Estimates for ideal, clean interfaces

| compound | theory | remark | result |
|---|---|---|---|
| tetragonal dizirconium silicide (001) deposited on bct indium(110) | ML-predicted r2SCAN+rVV10 | - | work of interfacial separation 2.6 J/m² |
| Pm-3m HoTl(100) on I41/amd YSi2(001) | ML-predicted r2SCAN+rVV10 | - | work of interfacial separation 2.6 J/m² |
| rhombohedral HgIn(10-14) deposited on face-centered cubic gold(111) | ML-predicted r2SCAN+rVV10 | - | work of interfacial separation 1.8 J/m² |
| cubic boron arsenide (111)A deposited on calcium ferrite-type strontium indate (100) | ML-predicted r2SCAN+rVV10 | - | work of interfacial separation 3 J/m² |
| P3221 SiO2(01-11) on I41/amd CaCrO4(100) | ML-predicted r2SCAN+rVV10 | - | work of interfacial separation 1.3 J/m² |
| P4/mmm BaNb7O9(001) on P4/nmm NdOCl(001) | ML-predicted r2SCAN+rVV10 | this method failed a lab check: work of separation | work of interfacial separation 0.9 J/m² |
| hexagonal tantalum disilicide (0001) deposited on orthorhombic bismuth niobate (010) | ML-predicted r2SCAN+rVV10 | this method failed a lab check: work of separation | work of interfacial separation 1.1 J/m² |
| cubic ZrIr3(110) deposited on B1 holmium monosulfide (100) | ML-predicted r2SCAN+rVV10 | - | work of interfacial separation 3.1 J/m² |
| β-Co(110) deposited on tetragonal Mo5Ge3(110) | ML-predicted r2SCAN+rVV10 | - | work of interfacial separation 4.5 J/m² |
| tetragonal Ti5Se4(110) deposited on hexagonal Pt2Ge(10-11) | ML-predicted r2SCAN+rVV10 | - | work of interfacial separation 1.9 J/m² |
| ζ-Fe2N-type ditungsten carbide (101) deposited on rhombohedral molybdenum diboride (10-11) | ML-predicted r2SCAN+rVV10 | - | work of interfacial separation 5.3 J/m² |
| bcc cesium(100) deposited on cubic barium zirconate (100) | ML-predicted r2SCAN+rVV10 | this method failed a lab check: work of separation | work of interfacial separation 0.5 J/m² |
| lithium niobate (11−20) (lithium niobate type) covered by Al3Sc(111) | ML-predicted r2SCAN+rVV10 | this method failed a lab check: a work of adhesion's change between two substrates | work of separation (WoS) 1.5 J/m² |
| cubic ZrRu(110) deposited on tetragonal SrGa4(103) | ML-predicted r2SCAN+rVV10 | - | work of interfacial separation 2.7 J/m² |
| Cmcm YGe(111) on Fm-3m CaF2(111) | ML-predicted r2SCAN+rVV10 | this method failed a lab check: work of separation | work of interfacial separation 0.7 J/m² |
| Fd-3m YIr2(111) on Fm-3m Na2O(111) | ML-predicted r2SCAN+rVV10 | this method failed a lab check: work of separation | work of interfacial separation 1.2 J/m² |